Neural-network predictions for real and hypothetical materials (not first-principles results).

crystal & symmetry & functional & lead of parallel spins over the best other order [meV per magnetic atom] \\
\hline
Cr4Zr5GeO18 & P-1, No. 2 & ML-HSEsol & -8 \\
Mn4FeCu & P-1, No. 2 & ML-r2SCAN+rVV10 & -148 \\
BaCaNiN2 & P4/nmm, No. 129 & ML-r2SCAN & -11 \\
Gd2Si2O7 & P41212 & ML-r2SCAN & -1 \\
MoPd3 & I4/mmm, No. 139 & ML-r2SCAN & -3 \\
Li2Y2FeS5 & P21/m & ML-r2SCAN & -53 \\
La3GaIrPt & Pbcn, No. 60 & ML-r2SCAN & 1 \\
Li3CrV2O6 & C2/m, No. 12 & ML-r2SCAN+U+rVV10 & -55 \\